formula & space group & system & functional & remark & result \\
\hline
monolayer PdS2 on ZrC(100) & - & - & ML-r2SCAN+rVV10 & - & rigid work of separation 0.81 J m-2 \\
Ag(111)/TaSi₂(0001) interface & - & - & ML-r2SCAN+rVV10 & this method failed a lab check & ideal work of separation 2.35 J m-2 \\
MnCo₂P₆H₁₈Cl₆ & P1 & - & ML-r2SCAN+U+rVV10 & - & effective mass of holes 9.3 mₑ \\
BaCa12LaIn6O5 & I41/amd & - & ML-r²SCAN & - & plasma energy ħω_p 1.79 eV \\
MgSn₅O₁₁ & Cmc2₁ & - & ML-HSE & - & estimated band gap 3.04 eV \\
fcc Pd(111) deposited on cubic DyH₂(111) & - & - & ML-r2SCAN+rVV10 & this method failed a lab check & ideal work of separation 3.35 J m-2 \\
ordered Ba₀.₅Ca₀.₅S & Pnma & - & ML-r2SCAN+rVV10 & - & isotope-pure κ_ph at T = 300 K, averaged over directions (BTE, r2SCAN) 2.73 W m⁻¹ K⁻¹ \\
La₃GaO₆ (332) & Ia3̄ & - & ML-r²SCAN & - & surface energy 0.62 J m-2 \\
AlTe bilayer (space group No. 194) & - & - & ML-r2SCAN+rVV10 & this method failed a lab check & W_sep 0.215 J m-2 \\
C8H7BrO4 & P21/c & (001) surface, from the bulk band edges & ML-HSE & - & ionization potential 6.46 eV \\
amorphous SiO2/HfO2 with an oxide layer of 75% W and 25% Sc & - & - & ML-r²SCAN & a learned potential made the glass; this method failed a lab check; the HfO2 is largely crystalline & V_t shift -0.156 V \\
Nd₂CrC₄ (010) & Ibam & - & ML-r²SCAN & - & surface energy 1.18 J m-2 \\